Q: What does ML-HSE06 with spin–orbit coupling give for the Cd$_{0.5625}$Hg$_{0.4375}$S–AlSb$_{0.1875}$P$_{0.8125}$ heterointerface grown on In$_{0.9375}$Ga$_{0.0625}$P(001)?
A: The estimated bandgap of Hg$_{0.4375}$Cd$_{0.5625}$S is 1.23 eV.

Task: estimate the ML-HSE06 with spin–orbit coupling result for the Ga$_{0.8125}$Al$_{0.1875}$Sb–ZnSe heterointerface grown on AlAs$_{0.0625}$Sb$_{0.9375}$(001).
Answer: estimated bandgap of Al$_{0.1875}$Ga$_{0.8125}$Sb 0.77 eV